## eulytine (Bi₄Si₃O₁₂), interstitial Te (Teᵢ)
an ML model of the study of a defect (r2SCAN, against HSE06's band edges, with one trapped carrier's self-interaction removed) results
remark: further charges may be stable
defect formation energy (DFE) with EF at the center of the band gap, under defect-favoring growth conditions: 3.79 eV

## Rb4OBr2 in I4/mmm, Br on Rb's site, in the growth that favours it most
ML-r2SCAN with HSE06 band edges results
remark: further charges may be stable
ΔHf (EF = E_VBM + Eg/2): 1.44 eV

## CsK₂CuO₂ in I4/mmm, interstitial H (Hᵢ), optimal growth conditions for forming the defect
ML-r2SCAN with HSE06 band edges results
remark: further charges may be stable
ΔHf (EF = E_VBM + Eg/2): 1.40 eV

## Hg₂ZnTe₃ in Cc, interstitial H (Hᵢ)
an ML model of the study of a defect (r2SCAN+rVV10, against HSE06's band edges) results
remark: further charges may be stable
defect formation energy (DFE) with EF at the center of the band gap, under defect-favoring growth conditions: 1.52 eV

## chalcopyrite BeGeAs₂, substitutional Zn impurity at the Ge site (Zn_Ge), optimal growth conditions for forming the defect
ML-r2SCAN with HSE06 band edges results
remark: further charges may be stable
ΔHf (EF = E_VBM + Eg/2): 0.27 eV

## ScPaS₄ in R-3m, substitutional F impurity at the S site (F_S), optimal growth conditions for forming the defect
ML-r2SCAN+rVV10 with HSE06 band edges results
remark: further charges may be stable
ΔHf (EF = E_VBM + Eg/2): 0.37 eV

## SrCu₂O₂ in I4₁/amd, substitutional Ca impurity at the Sr site (Ca_Sr), optimal growth conditions for forming the defect
ML-r2SCAN with HSE06 band edges results
remark: further charges may be stable
ΔHf (EF = E_VBM + Eg/2): 0.41 eV

## CsRb₂InAs₂ in Ibam, substitutional Hf impurity at the As site (Hf_As)
an ML model of the study of a defect (r2SCAN, against HSE06's band edges) results
remark: further charges may be stable
defect formation energy (DFE) with EF at the center of the band gap, under defect-favoring growth conditions: 3.11 eV

## LiHf₆Al₃Ni₆Ge₂As₄ in C222₁, Hf vacancy (V_Hf), optimal growth conditions for forming the defect
ML-r2SCAN with HSE06 band edges results
remark: further charges may be stable
ΔHf (EF = E_VBM + Eg/2): 2.93 eV

## SrSc₂Te₄ in Pnma, substitutional Lu impurity at the Sr site (Lu_Sr), optimal growth conditions for forming the defect
ML-r2SCAN+rVV10 with HSE06 band edges results
remark: further charges may be stable
ΔHf (EF = E_VBM + Eg/2): 0.42 eV

## Bi3ScO6 in P21/c, Sb on Bi's site
an ML model of the study of a defect (r2SCAN, against HSE06's band edges, with one trapped carrier's self-interaction removed) results
remark: further charges may be stable
defect formation energy (DFE) with EF at the center of the band gap, under defect-favoring growth conditions: 0.75 eV

## Ga₂S₃ in P6₁, substitutional Sm impurity at the Ga site (Sm_Ga), optimal growth conditions for forming the defect
ML-r2SCAN with HSE06 band edges results
remark: further charges may be stable
ΔHf (EF = E_VBM + Eg/2): 1.49 eV

## ScHf2ZrN5 in Cmcm, interstitial Zr, in the growth that favours it most
ML-r2SCAN with HSE06 band edges results
remark: further charges may be stable
ΔHf (EF = E_VBM + Eg/2): 2.49 eV

## ordered In₁.₅Al₀.₅O₃ in R-3, interstitial Ni (Niᵢ)
an ML model of the study of a defect (r2SCAN, against HSE06's band edges) results
remark: further charges may be stable
defect formation energy (DFE) with EF at the center of the band gap, under defect-favoring growth conditions: 0.83 eV

## Ca₃BiP in C2/c, substitutional Ge impurity at the P site (Ge_P), optimal growth conditions for forming the defect
ML-r2SCAN with HSE06 band edges results
remark: further charges may be stable
ΔHf (EF = E_VBM + Eg/2): 0.91 eV

## Cu₂AlBS₄ in I-4, substitutional Co impurity at the Cu site (Co_Cu), optimal growth conditions for forming the defect
ML-r2SCAN with HSE06 band edges results
remark: further charges may be stable
ΔHf (EF = E_VBM + Eg/2): 0.73 eV